Approximate values: calculated results with some random noise added.

The approximate r2SCAN meta-GGA functional places the ε(2+/0) − E_v for interstitial hydrogen complexed with interstitial hydrogen (Hᵢ–Hᵢ) in α-quartz SiO₂ (remark: H_i–H_i(+2) is lower with its parts further apart) at about 1.78 eV.
Approximate r2SCAN meta-GGA ε(−/2−) − E_v for an indium substitutional on tin complexed with an indium substitutional on tin (In_{Sn}–In_{Sn}) in alpha-SnO: about 0.6 eV.
Method: approximate r2SCAN meta-GGA; property: energy difference ΔE (substitutional site in the 3rd Si atomic plane minus main interfacial site); structure: Al incorporated on Ge or Si sites at the boundary between the Si₀.₅Ge₀.₅ layer and the underlying Si(110) (incorporated dose: 1.19x10^14 at/cm2) (remark: the alloy is an ordered stand-in); value: 0.2 eV.
When Sn for Si in plane 3 (site 1, with 4 Si as neighbours) at a contact of amorphous Ti0.50Si0.50 on Si, sample 14 (remark: the film changed) is treated with approximate HSE06 with spin–orbit coupling, the n-SBH change is about -0.10 eV.
Going by approximate HSE06 hybrid DFT, the binding energy of the complex (positive = bound) for neutral pair from neutral constituents for a tin substitutional on indium complexed with a titanium substitutional on indium (Sn_{In}–Ti_{In}) in bixbyite In₂O₃ (Ia3̄) should be -0.46 eV.
For the binding energy of the complex (positive = bound) for (Be_{Al}-Si_{Al})⁺ formed from Be_{Al}⁰ + Si_{Al}⁺ of a beryllium substitutional on aluminum complexed with a silicon substitutional on aluminum (Be_{Al}–Si_{Al}) in wurtzite AlN, approximate PBE0 yields 0.2 eV.
